{"compound": "FLaSe", "space_group": "#129", "system": "temperature: 300 K", "method": "ML-DFT-r2SCAN", "lattice thermal conductivity κ_l in the absence of isotopic disorder [W/(m·K)]": 4.6}
{"compound": "Ca3PbSe4", "space_group": "#13", "method": "ML-DFT-r2SCAN", "average lattice thermal conductivity κ_L at 300 K without isotope scattering (Boltzmann transport equation, r2SCAN) [W/(m·K)]": 3.09}
{"compound": "Ga4P4SZn", "space_group": "#160", "system": "temperature: 300 K", "method": "ML-r2SCAN+rVV10", "lattice thermal conductivity κ_l in the absence of isotopic disorder [W/(m·K)]": 35}
{"compound": "CdCsNdTe3", "space_group": "#63", "method": "ML-r2SCAN+rVV10", "average lattice thermal conductivity κ_L at 300 K without isotope scattering (Boltzmann transport equation, r2SCAN) [W/(m·K)]": 0.91}
{"compound": "Co2In2STe3", "space_group": "#5", "method": "ML-r2SCAN+rVV10", "average lattice thermal conductivity κ_L at 300 K without isotope scattering (Boltzmann transport equation, r2SCAN) [W/(m·K)]": 3.7}
{"compound": "CdIn2Te4", "space_group": "#82", "system": "temperature: 300", "method": "ML-DFT-r2SCAN", "average lattice thermal conductivity κ_L at 300 K without isotope scattering (Boltzmann transport equation, r2SCAN) [W/(m·K)]": 2.74}
{"compound": "C7H7BrN2O", "space_group": "#4", "system": "temperature: 300 K", "method": "ML-DFT-r2SCAN", "lattice thermal conductivity κ_l in the absence of isotopic disorder [W/(m·K)]": 1.39}
{"compound": "GaScF6", "space_group": "R-3", "system": "at 300 K", "method": "ML-r2SCAN+U", "lattice thermal conductivity κ_l in the absence of isotopic disorder [W/(m·K)]": 5.5}